Machine-learning estimates, not calculations

Crystal & Symmetry & System & Functional & Remark & Result \\
\hline
InGaZnO4 & P2/m & B_In substitution paired with Mg in place of one Zn atom, an ordered alloy & ML-estimated HSE06 & shallow levels aren't counted & +1/0 level relative to the VBM 0.35 eV \\
monoclinic Ga2O3 & - & 1NN complex of Na substituting for Ga with Ag substituting for Ga & surrogate HSE06 & shallow levels aren't counted & transition level above valence band (+1/0) 0.62 eV \\
zinc-blende GaP & - & Al_Ga-Cu_i pair & ML-estimated HSE06 & shallow levels aren't counted & transition level above valence band (+1/-1) 1.9 eV \\
hexagonal BN & - & interstitial H next to interstitial Ni & ML-estimated HSE06 & shallow levels aren't counted & transition level above valence band (+2/+1) 0.44 eV \\
rutile TiO2 & - & one Ca atom in place of a host Ti atom in the first coordination shell of Si on the Ti sublattice & ML-HSE06 & shallow levels aren't counted & 0/-2 charge-state transition energy above the VBM 0.68 eV \\
Hf0.5Zr0.5O2 in hafnia's polar orthorhombic form, with Hf and Zr in alternate (001) planes & - & Ta atom occupying a Zr site beside Ta in place of one Hf atom & surrogate HSE06 & shallow levels aren't counted & 0/-1 level relative to the VBM 5 eV \\
4H-SiC & - & nearest-neighbor pair of a Se_Si substitution and Ge in place of one Si atom & estimated HSE06 & shallow levels aren't counted & +2/+1 thermodynamic level (from VBM) 1.95 eV \\
β-Si3N4 & - & 1NN complex of the Ta-on-Si substitution with a single Hf atom replacing Si & ML-estimated HSE06 & shallow levels aren't counted & E(0/-1) − E_VBM 4.14 eV \\
bixbyite Y2O3 & - & nearest-neighbour pair of a single Ni interstitial and Nb substituting for Y & ML-estimated HSE06 & shallow levels aren't counted & -1/-2 charge-state transition energy above the VBM 5.49 eV \\
rutile SnO2 & - & V_Sn-Mn_i complex & ML-predicted HSE06 & shallow levels aren't counted & +2/+1 charge-state transition energy above the VBM 0.87 eV \\
zinc-blende ZnSe & - & 1NN complex of one C atom in an interstitial position with the Zn monovacancy & ML-predicted HSE06 & shallow levels aren't counted & -1/-2 ionization level above the VBM 1.86 eV \\
rutile GeO2 & - & one Zn atom in place of a host Ge atom paired with Ta at a site normally held by Ge at nearest-neighbour distance & ML-predicted HSE06 & shallow levels aren't counted & location of ε(+1/0) above the valence band edge 0.39 eV \\